- BeAlBS<sub>4</sub> (I-4): ML-DFT-r2SCAN high-frequency dielectric constant ε<sub>∞</sub> (r2SCAN) 5.15
- LiBiSiS4 (P4/nbm): ML-DFT-r2SCAN high-frequency dielectric constant ε<sub>∞</sub> (r2SCAN) 7.01